Estimated by a model fitted to DFT

With surrogate r2SCAN, we obtain for Co(i) in charge state 0 in CdTe (zinc-blende) a migration barrier of 0.36 eV.
Calculations on the P interstitial in the +1 charge state in wurtzite BeO with surrogate r2SCAN yield an activation energy for migration of 1.49 eV.
With ML-predicted r2SCAN, we obtain for Co_i in the -1 charge state in HfO2 in Pca21 (polar orthorhombic) a migration enthalpy of 1.23 eV.
With ML-r2SCAN meta-GGA, we obtain for vanadium migration by the vacancy mechanism in Ge in Fd-3m (diamond-cubic, on Ge's site, paired with a vacancy of Ge, charge -1) a migration barrier of 1.34 eV.
With ML-predicted HSE06, we obtain for interstitial Ga atoms in charge state 0 in Si (diamond-cubic) a migration barrier of 1.26 eV.
Calculations on vacancy-mediated Cl_O (V_O partner) [-1] in ZrO2 (monoclinic) with estimated r2SCAN yield a hopping barrier for long-range diffusion of 2.86 eV.
With surrogate HSE06, we obtain for diffusing P interstitials with charge -1 in Y2O3 in Ia-3 (bixbyite) a diffusion barrier of 1.43 eV.
Calculations on Co atom at an interstitial site [+3] in YF3 (orthorhombic) with ML-r2SCAN yield a migration barrier of 1.99 eV.
With surrogate r2SCAN, we obtain for Ge_int with charge +4 in Y3Al5O12 (garnet) a rate-limiting migration barrier of 1.47 eV.
Calculations on C_i in charge state 0 in In2O3 in Ia-3 (bixbyite) with ML-estimated HSE06 yield a kinetic barrier to long-range diffusion of 2.17 eV.
Calculations on N atom at an interstitial site [-3] in InP (zinc-blende) with ML-HSE06 yield a migration enthalpy of 1.63 eV.
Calculations on fluorine hopping via vacancies in SrTiO3 in I4/mcm (tetragonal, on O's site, paired with a vacancy of O, charge +1) with ML-r2SCAN yield a long-range migration barrier of 1.75 eV.
With ML-predicted r2SCAN, we obtain for Re in interstitial configuration in charge state +1 in HfSiO4 in I41/amd (zircon-type) a hopping barrier for long-range diffusion of 1.51 eV.
Calculations on mobile interstitial Y [+3] in Al2O3 (corundum) with estimated HSE06 yield an activation energy for migration of 3.73 eV.
Calculations on vacancy-assisted Br on O sites (with V_O) in the +1 charge state in GeO2 in P3121 (α-quartz) with ML-estimated HSE06 yield a hopping barrier for long-range diffusion of 3.71 eV.
With estimated r2SCAN, we obtain for Br atom at an interstitial site carrying total charge +1 in ZrSiO4 in I41/amd (zircon-type) a hopping barrier for long-range diffusion of 0.32 eV.
Calculations on F migration by the interstitial mechanism in NiSi2 in Fm-3m (fluorite-type) with ML-r2SCAN yield a hopping barrier for long-range diffusion of 0.73 eV.
With ML-predicted HSE06, we obtain for P migration by the vacancy mechanism in GaAs in F-43m (zinc-blende, on As's site, paired with a vacancy of As, charge +3) a kinetic barrier to long-range diffusion of 2.04 eV.
Calculations on Ag in interstitial configuration with charge +2 in La2O3 in P-3m1 (hexagonal) with ML-HSE06 yield a migration enthalpy of 0.95 eV.
Calculations on migration of interstitial Ti in MgO in Fm-3m (rock-salt, charge 0) with ML-estimated r2SCAN yield a kinetic barrier to long-range diffusion of 1.03 eV.
With surrogate r2SCAN, we obtain for Nb_Au bound to a nearest-neighbour Au vacancy in Au (fcc) a migration barrier of 1.06 eV.
Calculations on vanadium migration by the interstitial mechanism in LiTaO3 in R3c (rhombohedral, charge +2) with estimated HSE06 yield a migration barrier of 2.24 eV.
Calculations on interstitial Ta atoms, q = +3 in zinc-blende BAs with ML-predicted r2SCAN yield a migration barrier of 2.34 eV.
Calculations on Br atom at an interstitial site, q = +3 in diamond with ML-predicted HSE06 yield an activation energy for migration of 5.21 eV.